These calculated values have been blurred a little, so none is exact

{"compound": "monoclinic HfO2", "space_group": "P21/c", "system": "S on O's site next to interstitial N", "method": "approximate HSE06", "remark": "S_O–N_i(+6) may not be converged; S_O–N_i can rearrange into a lower defect; N_i can rearrange into a lower defect; a level of S_O–N_i may be missing", "binding energy (positive if they attract) (S_O(+4) + N_i(+2) → S_O–N_i(+6)) [eV]": -0.96}